Properties predicted by machine learning for possibly hypothetical materials

| compound | method | remark | effective work function [eV] |
|---|---|---|---|
| crystalline HfTiN2 deposited on a-ZrO2 | ML-r2SCAN meta-GGA | a learned potential made the glass; this method failed a lab check | 3.54 |